Approximate values: calculated results with some random noise added.

For reference, the approximate r²SCAN+rVV10 with HSE06 band edges valence band offset ΔE$_v$ (positive if lower in the top layer) for a vertical MoSi$_2$N$_4$/PtSe$_2$ heterostructure of monolayers (remark: this method failed a lab check: barrier for holes) is about -0.04 eV.
The upper bound on the 3D migration barrier obtained with approximate r2SCAN for interstitial Co diffusion in polar orthorhombic hafnium dioxide (q = +3) (remark: At the highest saddle the closed shell isn't the lowest electronic state; If the spin changes on the way, to 4 unpaired electrons, the barrier in r2SCAN could be as low as 2.86 eV; If the spin changes on the way, to 4 unpaired electrons, the barrier in HSE06 could be as low as 2.84 eV; If the spin changes on the way, to 2 unpaired electrons, the barrier in r2SCAN in the smaller cell could be as low as 3.11 eV) is about 4.7 eV.
Entry for Ge on Si's site next to Mg on Si's site in β-Si3N4 (P63/m): approximate HSE06 (0/-1) defect level below the bottom of the conduction band = 4.9 eV.
The approximate r²SCAN+rVV10 with HSE06 band edges number for the valence band offset ΔE$_v$ (positive if lower in the substrate) of NbBO$_4$ (100) deposited on cubic ZrO$_2$ (111) is -0.57 eV.
In this work, the work of separation with slabs frozen at the interface geometry for crystalline Be/ZrO$_2$, with 2 O/nm² at the interface (remark: a learned potential made the glass) at the approximate r2SCAN level is 2.62 J m-2.
What does approximate r2SCAN give for the (+2/+1) defect level above the top of the valence band of $\mathrm{Mn_{Ga}}$–$\mathrm{Al_{Ga}}$ in gallium(III) nitride? about 0.02 eV.
Next is B on Si's site next to Mg on Si's site in beta-Si3N4 (P63/m), where approximate r2SCAN puts the (0/-2) defect level above the top of the valence band at about 0.23 eV.
The valence band offset ΔE$_v$ (positive if lower in the top layer) for Cu2WS4 on HfNBr (remark: this method failed a lab check: barrier for holes), according to approximate r²SCAN+rVV10 with HSE06 band edges, is about -0.8 eV.
